| Formula | Symmetry | System | Functional | Remark | ε(0/+1) − Ev [eV] |
|---|---|---|---|---|---|
| Sn2(SO4)3 | P-1, no. 2 | substitutional chlorine on the oxygen site | ML-r²SCAN+rVV10 with HSE06 band edges | further charges may be stable | 2.46 |
| CsSnSe3 (cesium tin selenide) | P-1, no. 2 | substitutional arsenic on the selenium site | ML-HSE | further charges may be stable | 0.98 |
| ordered MgTe0.5S0.5 | P3m1, no. 156 | tellurium self-interstitial | ML-HSE | further charges may be stable | 0.47 |
| AlTaO4 (aluminum orthotantalate) | C2/m, no. 12 | substitutional molybdenum on the tantalum site | ML-r²SCAN with HSE06 band edges | further charges may be stable | 3.46 |
| CuSbSe2 | Pnma | interstitial Se | ML-HSE | further charges may be stable | 0.29 |
| ZnSb2O4 (zinc antimonite) | P42/mbc, no. 135 | substitutional chlorine on the oxygen site | ML-HSE | further charges may be stable | 3.18 |
| ordered Ba0.5Ca0.5Te | P63/mmc, no. 194 | tellurium-on-calcium antisite | ML-DD-RSH-CAM | further charges may be stable | 0.60 |
| Cu2AgPSe2S2 | P2, no. 3 | silver self-interstitial | ML-HSE | further charges may be stable | 1.50 |